# Properties predicted by machine learning for real and hypothetical materials (not first-principles results)

crystal, symmetry, system, theory, remark, result
Ag2GeTeO6, P-31c, point defect As(O), ML-r2SCAN with HSE06 band edges, further charges may be stable, acceptor ionization energy (0/-) 1.52 eV
SrAgGe2, Pnma, "Ag–Sr exchange defect, charge: 0", ML-r²SCAN, -, close anti-site pair energy 1.80 eV
In8NiBi4Pd3S24, P21/m, point defect Bi(Ni), ML-r2SCAN+rVV10 with HSE06 band edges, further charges may be stable, acceptor ionization energy (0/-) 1.15 eV
C24H26N2O14Pd2, P-1, -, ML-r2SCAN+rVV10, -, m_h 11.1 m0